Approximate values: calculated results with some random noise added.

Q: What is the approximate HSE (-/2-) thermodynamic transition level above the valence band edge for Ca on Hf's site next to Sr on Hf's site in monoclinic HfO2 (P21/c) (remark: the host may rearrange around Ca_Hf–Sr_Hf(-1); the host may rearrange around Ca_Hf–Sr_Hf(-2))? A: 1.47 eV.
The (+/0) thermodynamic transition level above the valence band edge obtained with approximate PBE0 for C on B's site next to C on N's site in h-BN (P63/mmc) is 0.25 eV.
Property: acceptor ionization energy (0/-); system: Se on S's site next to Ti on Mo's site in 2H-MoS2 (P63/mmc); approximate HSE value: 0.00 eV.
Note on an aluminum-for-hafnium substitution next to an oxygen vacancy in ferroelectric orthorhombic HfO2: (-/3-) thermodynamic transition level above the valence band edge with approximate HSE is about 5.8 eV.
With approximate r²SCAN, the (2+/0) thermodynamic transition level above the valence band edge for antisite silicon on the carbon sublattice next to a native carbon interstitial in 4H-SiC (P63mc, hexagonal) (remark: Si_C–C_i(+2) has rearranged away from the named sites) is about 2.50 eV.
For a carbon-for-oxygen substitution next to an oxygen vacancy in HfZrO4 (Pc, monoclinic, an ordered alloy), we find the approximate r²SCAN (0/2-) thermodynamic transition level above the valence band edge to be 3.29 eV.
The entry for an aluminum-for-silicon substitution next to antisite silicon on the hafnium sublattice in HfSiO4 (I41/amd, tetragonal) (remark: Al_Si–Si_Hf can rearrange into a lower defect) records the approximate r²SCAN acceptor ionization energy (0/-) as about 0.3 eV.
Question: For Be on Ga's site next to S on O's site in β-Ga2O3 (C2/m), what is the (+/-) thermodynamic transition level above the valence band edge in approximate r²SCAN? Answer: 1.65 eV.
